Estimates, from a fitted model

For each compound: ML-estimated static dielectric constant; ML-estimated coefficient of thermal conductivity [W/(m K)]; ML-estimated volume per atom [Å³ per atom]; ML-estimated coefficient of linear thermal expansion [10⁻⁶/K]
Sr$_{3}$La$_{2}$Fe$_{4}$O$_{12}$ is 27 3.53 12.8 11.5
YTiPO$_{6}$ (No. 60) is 15 3.77 11.7 6.6
BiAl₂S₄ is 15 1.64 24 13.5
Ba$_{3}$V$_{2}$MgO$_{9}$ is 14 2.42 14.4 12.8
Sr$_{5}$Ta$_{3.2}$Nb$_{0.8}$O$_{15}$ is 33 1.49 13.4 10.3
Bi$_{0.7}$Nd$_{0.3}$VO$_{4}$ is 27 1.57 14.0 8.0
TiCdS$_{3}$ is 42 1.16 20 13.4
Ag$_{3}$PS$_{3}$ is 15 0.370 21 16.4
SrZr$_{0.57}$Ti$_{0.43}$O$_{3}$ is 79 4.63 13.0 8.9
CaPrGaO$_{4}$ is 18 3.20 13.3 10.3
Mg$_{0.6}$Be$_{0.4}$O (No. 225) is 10 21.9 8.4 9.9
Te$_{2}$MnMgO$_{6}$ is 11 1.61 14.2 12.8
Mg$_{2}$Fe$_{10}$O$_{17}$ (No. 227) is 16 7.7 10.6 8.8
MnSe$_{0.95}$S$_{0.05}$ is 10 3.29 24 7.4
Si$_{6}$O$_{7}$F$_{10}$ is 3.6 4.05 14.2 19.0
KNaWO$_{4}$ is 5.8 1.75 16.5 27.4